Note: every value here is a machine-learned estimate of the named method's result; none was calculated or measured. Some random noise has been added.

Here the segregation energy (energy change on moving the dopant from inside the semiconductor to its most stable interface site) for an interstitial H atom at the buried interface of Sn-covered SiGe(110) (remark: an idealized interface) is given by surrogate DFT-r2SCAN as about -1.4 eV.
Turning to Bi on a host lattice site at the Ir2Si/Ge(111) interface (remark: an idealized interface), the surrogate DFT-r2SCAN dopant segregation energy (positive if the dopant prefers the semiconductor interior to every interface site) amounts to -1.2 eV.
We report the surrogate DFT-r2SCAN bulk-to-interface transfer energy (dopant energy at the best interface site minus that in the semiconductor) for the Lu2O3/Ge(001) interface with Zn at an interstitial site (remark: an idealized interface; a learned potential made the glass) as -1.9 eV.
Checked the surrogate DFT-r2SCAN bulk-to-interface transfer energy (dopant energy at the best interface site minus that in the semiconductor) for substitutional Be on the Si site where PtSn4 meets Si(110) (remark: an idealized interface) and got about -2.3 eV.
Our surrogate DFT-r2SCAN estimate of the segregation energy (dopant energy at the best interface site minus that inside the semiconductor) for the Mg_Ge substitutional defect where ScGe (CrB type) meets Ge(001) (remark: an idealized interface) is -1.4 eV.
The segregation energy (best interface site versus semiconductor bulk, negative values favour pile-up) obtained with surrogate DFT-r2SCAN for Te on the Si sublattice at the interface between Lu5Si3 and Si(001) (remark: an idealized interface) is -2.04 eV.
For the segregation energy per atom (most stable interface position minus a position inside the semiconductor) for Mg at a site normally held by Si at the buried interface of ZrNi3 (relaxed from COD 1523228)-covered Si(001) (remark: an idealized interface), the surrogate DFT-r2SCAN value is -3.2 eV.
The interfacial segregation energy (energy at the preferred interface site, taking the semiconductor interior as zero) that surrogate DFT-r2SCAN assigns to the Ag interstitial at the buried interface of ZrSi-covered Ge(001) (remark: an idealized interface) is -2.0 eV.
The value we adopt for the surrogate DFT-r2SCAN segregation energy (final minus initial energy as the dopant leaves the semiconductor interior for the best interface site) of substitutional Al on the Si site at the boundary between Si(111) and a film of CaGe2 (CaSi2 type) (remark: an idealized interface) is -0.12 eV.
Next is Ga on the Si sublattice at the boundary between Si(111) and a film of Fe3Si (remark: an idealized interface), where surrogate DFT-r2SCAN puts the segregation energy (negative when the best interface site is more stable than a site inside the semiconductor) at -0.8 eV.
The surrogate DFT-r2SCAN number for the segregation energy (best interface site versus semiconductor bulk, negative values favour pile-up) of the Ge_Si substitutional defect placed at the V4As3-on-Si(111) interface (remark: an idealized interface) is 0.4 eV.
For the segregation energy (dopant energy at the best interface site minus that inside the semiconductor) of an extra Mn atom between lattice sites at the ScIr/Si(111) interface (remark: an idealized interface), surrogate DFT-r2SCAN yields -1.6 eV.
In the surrogate DFT-r2SCAN description of Ag at an interstitial site at the buried interface of Os-covered Ge(111) (remark: an idealized interface), the minimum segregation energy (interface minus semiconductor interior, at the most favourable site) is -1.5 eV.
Turning to a single As atom replacing Si at the plane of contact between CaGe and SiGe(001) (remark: an idealized interface), the surrogate DFT-r2SCAN minimum segregation energy (interface minus semiconductor interior, at the most favourable site) amounts to -0.5 eV.
